Estimates, from a fitted model

Columns: ML-estimated unit-cell parameter a [Angstrom]; ML-estimated volume per atom [Å³/atom]; ML-estimated formation enthalpy [eV/atom]
Fe0.8Co0.2Sb (P6/mmm) | 5.610 17.69 -0.10
Zr0.54Al0.36Mg0.03Zn0.07 (Fm-3m) | 7.77 19.70 -0.48
CTe12 (I4/mmm) | 8.23 32.7 0.15